Neural-network predictions for possibly hypothetical materials (not simulated directly):

At the ML-r2SCAN with hybrid band edges level, the a-B$_{0.6}$Sc$_{0.4}$O$_{1.5}$/GaN interface (remark: a learned potential made the glass; this method failed a lab check) shows an electron tunneling barrier of 3.20 eV.

According to ML-r2SCAN, C$_{4}$H$_{3}$BrN$_{2}$ (P2$_{1}$/c, no. 14) has an electron effective mass m* of 4.5 m_0.

At the ML-r2SCAN level, IrOsP$_{3}$Si (Pm, no. 6) (at 300 kelvin) shows an isotopically pure κ$_{ph}$ of 30.8 W/(m·K).

At the ML-HSE06 level, Mo$_{2}$O$_{11}$P$_{2}$ (Pc, no. 7) shows a high-frequency dielectric constant ε$_{∞}$ of 3.34.